Q: What does ML-r2SCAN with HSE06 band edges give for the VNi2Ga/CdS(0001) metal-semiconductor junction (remark: this method failed a lab check)?
A: The n-type SBH is -0.05 eV.

Task: estimate the ML-r2SCAN with HSE06 band edges result for the Cu2As/AlN(0001) metal-semiconductor junction (remark: this method failed a lab check).
Answer: n-type SBH 2.18 eV